These calculated values have been blurred a little, so none is exact.

For a system consisting of Sn_In–Hf_In in indium gallium zinc oxide (InGaZnO4) (P2/m, monoclinic, chemically ordered alloy), the approximate HSE binding energy Eb for Hf_In^+1 + Sn_In^+1 ⇌ (Hf_In-Sn_In)^+2 (positive = bound) is -0.4 eV.
Here the binding energy Eb for Al_Ga^0 + Zn_Ga^-1 ⇌ (Al_Ga-Zn_Ga)^-1 (positive = bound) for Zn_Ga–Al_Ga in indium gallium zinc oxide (InGaZnO4) (P2/m, monoclinic, chemically ordered alloy) is given by approximate HSE as about 0.32 eV.
For reference, the approximate r²SCAN binding energy Eb for Cl_C^+1 + N_i^-1 ⇌ (Cl_C-N_i)^0 (positive = bound) for N_i–Cl_C in 4H-SiC (remark: N_i can rearrange into a lower defect) is 2.7 eV.
For a system consisting of Si_Al–Cl_O in sapphire (Al2O3), the approximate PBE0 binding energy Eb for Cl_O^+1 + Si_Al^+1 ⇌ (Cl_O-Si_Al)^+2 (positive = bound) is about 0.0 eV.
With the approximate PBE0 functional, the binding energy Eb for Be_Ga^+1 + In_Ga^0 ⇌ (Be_Ga-In_Ga)^+1 (positive = bound) for In_Ga–Be_Ga in beta-Ga2O3 works out to about 0.04 eV.
